Formula; Symmetry; Theory; Result
a-As39Si30Se17Ga14; -; an ML model of a learned potential; dens. 4.2 g/cm^3
tetragonal FrCuF3; I4/mcm; ML-r²SCAN; effective hole mass 5 m0
rhombohedral HfScN2; R-3m; ML-HSE; predicted band gap E_g 0.0 eV
orthorhombic LaPt3O6; Cmmm; ML-r²SCAN; E_form -1.4 eV per atom